Surrogate-model predictions

With ML-HSE06, we obtain for an arsenic atom occupying an indium site next to zinc substituting for indium in zinc-blende InP (remark: shallow levels aren't counted) a depth of the 0/-1 level below the CBM of 0.17 eV.

With ML-predicted HSE06, we obtain for a complex of fluorine on the nitrogen site and yttrium at a gallium site in wurtzite GaN (remark: shallow levels aren't counted) a +2/0 level relative to the VBM of 2.54 eV.

Calculations on Be replacing an Al atom beside As replacing a N atom in wurtzite AlN with ML-HSE06 yield a binding energy (positive if they attract) (As_N(+1) + Be_Al(0) → As_N–Be_Al(+1)) of 2.21 eV.

Calculations on a complex of Be replacing an In atom and a vacancy on the In site in bixbyite In2O3 with ML-predicted HSE06 yield a E_B (neutral) of 1.2 eV.

With estimated HSE06, we obtain for the nearest-neighbour configuration of a single Ta atom replacing Hf and Nb substituting for Hf in monoclinic HfO2 (remark: shallow levels aren't counted) a ε(-1/-2) referenced to the valence band edge of 5.38 eV.

With surrogate HSE06, we obtain for an interstitial Be atom with a single Mo atom replacing Ge as its nearest neighbour in rutile GeO2 [P42/mnm] a binding energy (positive if they attract) (between neutral defects) of 0.87 eV.

Calculations on interstitial Mn immediately neighbouring the W_Si substitutional defect in orthorhombic Si2N2O with estimated HSE06 yield a binding energy associated with W_Si(+2) + Mn_i(+1) → W_Si–Mn_i(+3) of -0.99 eV.

With ML-HSE06, we obtain for the Ca_In-Ga_i pair in CuAu-I ordered InGaAs2 (an ordered alloy) a binding energy for E_F pinned at mid-gap of 1.28 eV.